Surrogate-model predictions

With surrogate HSE06, we obtain for the nearest-neighbour configuration of one Ge atom in place of a host Ga atom and an extra Na atom between lattice sites in β-Ga2O3 a neutral-state association energy of -0.05 eV.
With ML-predicted HSE06, we obtain for the nearest-neighbour configuration of one W atom in place of a host Al atom and one Be atom in place of a host Al atom in alpha-Al2O3 a binding energy associated with Be_Al(-1) + W_Al(-2) → Be_Al–W_Al(-3) of -0.62 eV.
Calculations on a F_As substitution paired with an O_i interstitial in zinc-blende GaAs (F-43m) with ML-estimated HSE06 yield a binding energy (positive if they attract) (F_As(0) + O_i(0) → F_As–O_i(0)) of 0.98 eV.
With estimated HSE06, we obtain for substitutional La on the Hf site as a nearest neighbour of Lu occupying one Hf site in polar orthorhombic HfO2 a binding energy (positive if they attract) (La_Hf(+1) + Lu_Hf(0) → La_Hf–Lu_Hf(+1)) of 0.79 eV.